Surrogate-model predictions

ML-r2SCAN+rVV10 gives a ThP (100)/Ta (100) junction an ideal work of separation of 2.58 J/m².
ML-r2SCAN+rVV10 predicts that Pt(111) on Si-ended W5Si3(110) (W5Si3 structure) (remark: this method has passed no lab check, and failed one on pairs that react) has an ideal work of separation of 4.28 J/m².
ML-r2SCAN+rVV10 predicts that P6/mmm YSi2(10-11) on Pm-3m SrHg(100) has an ideal work of separation of 1.53 J/m².
ML-r2SCAN+rVV10 predicts that a Pa (110)/AgLaOS (001) junction (remark: this method failed a lab check: work of separation) has an ideal work of separation of 2.76 J/m².
ML-r2SCAN+rVV10 gives a NaYS<sub>2</sub> (0001)/YPO<sub>4</sub> (100) junction an ideal work of separation of 0.41 J/m².
ML-r2SCAN+rVV10 predicts that P63/mmc NbSe2(0001) on P63mc CdSe(10-10) (remark: this method failed a lab check: work of separation) has an ideal work of separation of 0.3 J/m².
ML-r2SCAN+rVV10 predicts that a TiSi<sub>2</sub> (010) (Cmcm)/fcc Co (100) junction has an ideal work of separation of 5.81 J/m².
ML-r2SCAN+rVV10 predicts that a VIr<sub>3</sub> (110)/Ti<sub>6</sub>Ge<sub>5</sub> (010) junction has an ideal work of separation of 5.37 J/m².
ML-r2SCAN+rVV10 predicts that CuPd (110) in contact with YVO<sub>4</sub> (110) (remark: this method failed a lab check: a work of adhesion's change between two substrates) has an ideal work of separation of 0.83 J/m².
ML-r2SCAN+rVV10 predicts that a Cu<sub>3</sub>Al (001)/Ba<sub>3</sub>Nb<sub>2</sub>O<sub>8</sub> (0001) junction (remark: this method failed a lab check: work of separation) has an ideal work of separation of 0.41 J/m².